K4Pr2Se2S5 in P2, (100) surface by ML-r2SCAN meta-GGA → surface energy per unit area 0.30 J/m2
InAl2P3 in Imm2, (010) surface by ML-r2SCAN meta-GGA → surface energy per unit area 0.91 J/m2
SrPbF6 in R-3, (0001) surface by ML-r2SCAN meta-GGA → surface energy per unit area 0.28 J/m2
BaNb₂Te₆(110) slab in #60 by ML-r2SCAN+U → surface energy per unit area 0.26 J/m2
cubic lutetium sesquioxide(111) slab by ML-r2SCAN meta-GGA → surface energy per unit area 1.20 J/m2
CoCuAl₂O₄(0001) slab in #187 by ML-r2SCAN meta-GGA → surface energy per unit area 2.00 J/m2
FrTaTeO₆(101̄0) slab in #149 by ML-r2SCAN meta-GGA → surface energy per unit area 0.62 J/m2
K₆NaSr₅Br₁₈(010) slab in #2 by ML-r2SCAN+rVV10 → surface energy per unit area 0.27 J/m2
WSnO5 in I222, (010) surface by ML-r2SCAN meta-GGA → surface energy per unit area 0.77 J/m2
Pt3Zn2Ga in Pmmm, (201) surface by ML-r2SCAN+rVV10 → surface energy per unit area 1.60 J/m2
ScLaPd₆B(111) slab in #216 by ML-r2SCAN meta-GGA → surface energy per unit area 1.25 J/m2
Zn₂Cr₂Hf₂O₉(0001) slab in #165 by ML-r2SCAN+U → surface energy per unit area 1.02 J/m2